Estimated by a model fitted to DFT

[surrogate r2SCAN+rVV10] Fe(110)/NbB(111) (CrB type) interface (remark: this method has passed no lab check, and failed one on pairs that react): W_sep = 4.55 J/m^2
[surrogate r2SCAN+rVV10] Hf3Si2(110) with an AcH2(110) overlayer: W_sep = 1.86 J/m^2
[surrogate r2SCAN+rVV10] Ta3AlC2(0001) with an ErMg(111) overlayer: W_sep = 3.69 J/m^2
[surrogate r2SCAN+rVV10] ZnSe(111)B with a RuAl2(001) overlayer: W_sep = 1.08 J/m^2
[surrogate r2SCAN+rVV10] Ga(010) on Al-ended LiAlO2(101) (γ-LiAlO2 structure) (remark: this method failed a lab check: a work of adhesion's change between two substrates): W_sep = 1.15 J/m^2
[surrogate r2SCAN+rVV10] Ag(001)/ReB2(11−20) (rhenium diboride type) interface (remark: this method has passed no lab check, and failed one on pairs that react): W_sep = 2.76 J/m^2
[surrogate r2SCAN+rVV10] ZnF2(101) with a Bi2O2Se(112) overlayer: W_sep = 0.45 J/m^2
[surrogate r2SCAN+rVV10] CuAu(101) with a Ti5Si3(10-11) overlayer: W_sep = 3.19 J/m^2
[surrogate r2SCAN+rVV10] Mg2Si(110) with a LaTaO4(100) overlayer: W_sep = 1.01 J/m^2
[surrogate r2SCAN+rVV10] CaO2(001) with a Rb2P3(001) overlayer: W_sep = 0.39 J/m^2
[surrogate r2SCAN+rVV10] CaZnF4(101) with a V(110) overlayer (remark: this method failed a lab check: work of separation): W_sep = 2.13 J/m^2
[surrogate r2SCAN+rVV10] NiSb(10-11) with a MoP2(010) overlayer: W_sep = 1.89 J/m^2
[surrogate r2SCAN+rVV10] Ag2SO4(011) with a Ta2C(01-11) overlayer (remark: this method failed a lab check: work of separation): W_sep = 2.16 J/m^2
[surrogate r2SCAN+rVV10] Pm-3m ScPt3(111) on F-43m NiMnSb(111): W_sep = 3.49 J/m^2
[surrogate r2SCAN+rVV10] Fm-3m CoSi2(111) on R-3m Bi(01-12): W_sep = 1.46 J/m^2
[surrogate r2SCAN+rVV10] cubic PbTiO3(100) with a TiB2(10-12) overlayer (remark: this method failed a lab check: work of separation): W_sep = 2.66 J/m^2